Estimates from a network trained on simulations for possibly hypothetical materials (not first-principles results).

[ML-r²SCAN with HSE06 band edges] Cu4SnP10 [R3m], C_P (remark: further charges may be stable): acceptor ionization energy (0/-1) = 0.05 eV
[ML-r²SCAN with HSE06 band edges] ZnIr2S4 [Fd-3m], Ir_S (remark: further charges may be stable): acceptor ionization energy (0/-1) = 1.15 eV
[ML-hybrid DFT (HSE06)] RuSi (ruthenium monosilicide) [P2_13], Al_Si (remark: further charges may be stable): acceptor ionization energy (0/-1) = 0.01 eV
[ML-r²SCAN with HSE06 band edges] Nd2GaBO6 [P-62m], N_O (remark: further charges may be stable; 4f levels left out): acceptor ionization energy (0/-1) = 2.07 eV
[ML-hybrid DFT (HSE06)] Ca2BiO2(AsO4) [Cmc2_1], Mo_As (remark: further charges may be stable): acceptor ionization energy (0/-1) = 3.83 eV
[ML-r²SCAN with HSE06 band edges] Ag2ScInTe4 [I-42m], Ag_In (remark: further charges may be stable): acceptor ionization energy (0/-1) = 0.31 eV
[ML-r²SCAN with HSE06 band edges] Mg2SiO4 (dimagnesium silicate) [Fd-3m], Li_Mg (remark: further charges may be stable): acceptor ionization energy (0/-1) = 1.80 eV
[ML-hybrid DFT (HSE06)] GeSiSe3 [C2/m], Al on Si's site (remark: further charges may be stable): acceptor ionization energy (0/-1) = 0.13 eV